Machine-learning estimates, not calculations

estimated HSE06 run on monoclinic HfO2 in P21/c, Ca_Hf-N_i complex finished: reaction energy gain for Ca_Hf(-2) + N_i(+1) → Ca_Hf–N_i(-1) = 1.2 eV
estimated HSE06 run on α-Al2O3, As_Al-K_i pair (remark: shallow levels aren't counted) finished: ε(-1/-2) referenced to the valence band edge = 7.48 eV
ML-estimated HSE06 run on monoclinic Ga2O3, substitutional As on the O site next to Cu at an interstitial site (remark: shallow levels aren't counted) finished: (+7/+5) level measured from the valence band maximum = 0.56 eV
estimated HSE06 run on monoclinic ZrO2 in P21/c, first-neighbour pair formed by the Cr_i defect and Sc occupying one Zr site finished: complex binding energy, Sc_Zr(-1) + Cr_i(-1) → Sc_Zr–Cr_i(-2) = 0.02 eV
ML-predicted HSE06 run on Ge-I, complex of a Cr_i interstitial and an extra, interstitial sodium atom (remark: shallow levels aren't counted) finished: energy of the +2/+1 transition above the valence band top = 0.35 eV
estimated r2SCAN run on AlN in P63mc, interstitial Mn [0], wurtzite finished: energy barrier for diffusion (excluding formation) = 1.22 eV
ML-HSE06 run on SiC in F-43m, diffusing Ru interstitials, q = 0, 3C finished: rate-limiting migration barrier = 2.35 eV
ML-estimated HSE06 run on InGaZnO4 in P2/m, nearest-neighbor pair of substitutional W on the In sublattice and a Ti atom occupying a Zn site, an ordered alloy finished: binding energy (positive if they attract) (Ti_Zn(+2) + W_In(+3) → Ti_Zn–W_In(+5)) = -1.44 eV
ML-predicted HSE06 run on bixbyite In2O3, Mo_In-Si_O pair finished: binding energy (positive if they attract) (Mo_In(+1) + Si_O(0) → Mo_In–Si_O(+1)) = 1.98 eV
ML-predicted r2SCAN run on InP in F-43m, N interstitial [+2], zinc-blende finished: migration energy = 1.51 eV
surrogate HSE06 run on Hf0.5Zr0.5O2 in hafnia's polar orthorhombic form, with Hf and Zr in alternate (001) planes, Ag_Hf-Mg_Hf pair (remark: shallow levels aren't counted) finished: thermodynamic charge transition level (-1/-2) from the valence band = 1.42 eV
ML-estimated r2SCAN run on TiO2, mobile interstitial Ni, q = +3, rutile finished: rate-limiting migration barrier = 1 eV
ML-predicted HSE06 run on α-quartz SiO2, Ge_Si-Lu_Si pair finished: pair binding energy for a Fermi level at the conduction band's bottom = -0.61 eV
ML-predicted HSE06 run on zinc-blende GaAs, Cu substituting for Ga in the first coordination shell of Ba at a site normally held by Ga (remark: shallow levels aren't counted) finished: transition level above valence band (-2/-3) = 1.01 eV
ML-estimated HSE06 run on wurtzite GaN, Sb atom occupying a Ga site beside La replacing a Ga atom finished: binding energy (positive if they attract) (La_Ga(0) + Sb_Ga(+2) → La_Ga–Sb_Ga(+2)) = 0.06 eV
ML-HSE06 run on diamond cubic Si in Fd-3m, C_i-Cu_i complex finished: binding energy (positive if they attract) (between neutral defects) = 1.4 eV
estimated r2SCAN run on GeO2 in P3121, Pd migration by the interstitial mechanism, α-quartz, charge +1 finished: diffusion barrier = 0.49 eV